Estimates for ideal, clean interfaces

ML-r2SCAN+rVV10 predicts that tetragonal KAlF$_4$(001) on top of cubic OsSi(100) has a work of separation of 0.36 J/m².
ML-r2SCAN+rVV10 predicts that orthorhombic YGe(001) on top of zinc-blende BeTe(111)A (remark: this method failed a lab check: work of separation) has a work of separation of 1.24 J/m².